# Neural-network predictions for known or invented materials (not calculations)

Crystal  Method  Remark  ΔVth [V]
amorphous SiO2/HfO2 interface with 3.6×10¹⁴ cations per cm² (50% Be, 50% Sn) added as an oxide layer  ML-DFT (r2SCAN)  a learned potential made the glass; this method failed a lab check; the HfO2 is largely crystalline  0.024